Estimated by a model fitted to DFT

ferroelectric orthorhombic hafnium oxide, O vacancy defect complexed with a W substitutional on Hf (Vac_O–W_Hf)
functional: ML-HSE06
remark: shallow levels aren't counted
transition level below conduction band (+4/+3): 3.44 eV

4H-silicon carbide, Li in an interstitial position complexed with a B substitutional on C (Li_i–B_C)
functional: estimated HSE06
binding energy (positive if they attract) (B_C(-1) + Li_i(+1) → B_C–Li_i(0)): 1.03 eV